Ni(001)/Ta2C(01−11) (anti-CdI2 type) interface
functional: ML-r²SCAN+rVV10
spacing: 1.90 Å

Li(110)/WO2(100) (tugarinovite type) interface
functional: ML-r²SCAN+rVV10
spacing: 1.14 Å

K(110)/BaF2(110) (fluorite type) interface
functional: ML-r²SCAN+rVV10
spacing: 2.57 Å

Sb(0001)/Sr-terminated SrSnO3(010) (orthorhombic perovskite type) interface
functional: ML-r²SCAN+rVV10
spacing: 3.10 Å

Mg(0001)/TaN(10−10) (tungsten carbide structure) interface
functional: ML-r²SCAN+rVV10
spacing: 1.93 Å

Ta(110) on TiC(110) (rock salt structure)
functional: ML-r²SCAN+rVV10
spacing: 1.47 Å

Pd(111)/ZnWO4(010) (wolframite type) interface
functional: ML-r²SCAN+rVV10
spacing: 2.12 Å

Mg(0001)/BaF2(110) (fluorite type) interface
functional: ML-r²SCAN+rVV10
spacing: 2.46 Å

Ba(110)/TiO2-terminated BaTiO3(001) (cubic perovskite type) interface
functional: ML-r²SCAN+rVV10
spacing: 1.80 Å

CuAu(101)/Ta-terminated TaB2(0001) (aluminium diboride type) interface
functional: ML-r²SCAN+rVV10
spacing: 2.18 Å

CuZn(110)/SiO2(0001) (quartz structure) interface
functional: ML-r²SCAN+rVV10
spacing: 3.31 Å

Ni(001)/NaTaO3(120) (orthorhombic perovskite type) interface
functional: ML-r²SCAN+rVV10
spacing: 1.34 Å

Y(0001)/YF3(111) (β-YF3 type) interface
functional: ML-r²SCAN+rVV10
spacing: 1.66 Å

Hf(0001)/TiN(110) (rock salt type) interface
functional: ML-r²SCAN+rVV10
spacing: 1.84 Å

Os(0001)/Nb2C(01−12) (anti-CdI2 type) interface
functional: ML-r²SCAN+rVV10
spacing: 2.04 Å

Co(0001) on TiSi2(001) (C54 structure)
functional: ML-r²SCAN+rVV10
spacing: 1.98 Å